Machine-learning estimates for materials that may not exist (not first-principles results).

silicon aluminum lanthanum oxide glass (Al/(Si+Al+La) = 0.31, La/(Si+Al+La) = 0.14) / ML-r2SCAN (remark: a learned potential made the glass) / formation energy per atom -3.10 eV per atom
Se-As-Si glass (7 at.% As and 7 at.% Si, balance Se) / ML-r2SCAN+D3 (remark: a learned potential made the glass) / formation energy per atom -0.03 eV per atom
SiMgScON glass (20.8 at.% Si, 14.1 at.% Mg, 6.7 at.% Sc, 43.8 at.% O and 14.6 at.% N) / ML-r2SCAN (remark: a learned potential made the glass) / formation energy per atom -2.54 eV per atom
amorphous Sb67Al33 oxynitride with 24% N / ML-r2SCAN (remark: a learned potential made the glass) / formation energy per atom -1.72 eV per atom
amorphous Si78Sr22 oxynitride with 33% N / ML-r2SCAN (remark: a learned potential made the glass) / formation energy per atom -2.34 eV per atom
Te-S-Ga-Si glass (23 at.% S, 14 at.% Ga and 7 at.% Si, balance Te) / ML-r2SCAN+D3 (remark: a learned potential made the glass) / formation energy per atom -0.23 eV per atom
S-As-Ga glass (39 at.% As and 20 at.% Ga, balance S) / ML-r2SCAN+D3 (remark: a learned potential made the glass) / formation energy per atom -0.27 eV per atom
silicon scandium yttrium oxide glass (Si0.93Sc0.04Y0.03O1.965) / ML-r2SCAN (remark: a learned potential made the glass) / formation energy per atom -2.96 eV per atom
amorphous Al56Y25Si19 oxide / ML-r2SCAN (remark: a learned potential made the glass) / formation energy per atom -3.27 eV per atom
scandium lanthanum silicon yttrium oxide glass (La/(Sc+La+Si+Y) = 0.27, Si/(Sc+La+Si+Y) = 0.19, Y/(Sc+La+Si+Y) = 0.09) / ML-r2SCAN (remark: a learned potential made the glass) / formation energy per atom -3.47 eV per atom
Te-Ga-Se-Sb glass (23 at.% Ga, 16 at.% Se and 12 at.% Sb, balance Te) / ML-r2SCAN+D3 (remark: a learned potential made the glass) / formation energy per atom -0.21 eV per atom
SiYAlTaON glass (17.7 at.% Si, 13.8 at.% Y, 5.9 at.% Al, 2 at.% Ta, 42.5 at.% O and 18.2 at.% N) / ML-r2SCAN (remark: a learned potential made the glass) / formation energy per atom -2.67 eV per atom